Surrogate-model predictions

ML-r2SCAN+rVV10 run on Mn3Ga(001) covered by YMg(100) finished: work per unit area to separate the interface into two free surfaces = 2.74 J m⁻²